These calculated values have been blurred a little, so none is exact

Crystal & Space group & Case & Method & Remark & Result \\
\hline
alpha-Al2O3 & R-3c & substitutional C on the O sublattice paired with Ge in place of one Al atom & approximate HSE06 & - & charge-neutral pair binding energy 3.63 eV \\
baddeleyite (ZrO2) & - & complex of a C_O substitution and a vacant O site & approximate HSE06 & C_O–v_O(+8) is lower with its parts further apart; the host may rearrange around C_O–v_O(+8); C_O–v_O(+8) may not be converged; C_O–v_O(+6) may not be converged & thermodynamic +8/+6 level above the valence band 2.22 eV \\
monoclinic HfO2 & P21/c & 1NN complex of an extra H atom between lattice sites with a vacancy on the O sublattice & approximate HSE06 & - & location of ε(-1/-2) above the valence band edge 5.13 eV \\
4H-SiC & P63mc & Al atom occupying a Si site paired with a C vacancy & approximate HSE06 & - & 0/-1 transition level relative to the CBM (downward) 0.81 eV \\
wurtzite AlN & - & gallium on the aluminum site next to hafnium in place of one aluminum atom & approximate HSE06 & - & binding energy (positive if they attract) (Ga_Al(0) + Hf_Al(-1) → Ga_Al–Hf_Al(-1)) 0.88 eV \\
β-Ga2O3 & - & Cl_O-Si_Ga pair & approximate HSE06 & - & Fermi-level-dependent binding energy at mid-gap -1 eV \\
Hf0.5Zr0.5O2 in hafnia's polar orthorhombic form, with Hf and Zr in alternate (001) planes & - & Be_int in charge state +2 & approximate r2SCAN & - & hopping barrier for long-range diffusion (along [1 0 0]) 0.92 eV \\
rock-salt MgO & - & Mn_int with charge +2, unpaired electrons: 5 & approximate r2SCAN & - & energy barrier for diffusion (excluding formation) (in all three dimensions) 0.54 eV \\
alpha-quartz SiO2 & - & interstitial Li beside a vacancy on the Si site & approximate HSE06 & the host may rearrange around v_Si–Li_i(0) & binding energy of the complex formed via v_Si(-1) + Li_i(+1) → v_Si–Li_i(0) 2.27 eV \\